Compound, Symmetry, Case, Method, Barrier height for migration [eV]
monoclinic Nd2CoPtO6, "P2_1/c, monoclinic", "Nd vacancy migration, ion charge: 3, path: the easiest", ML-r2SCAN+U on a learned potential's paths, 2.87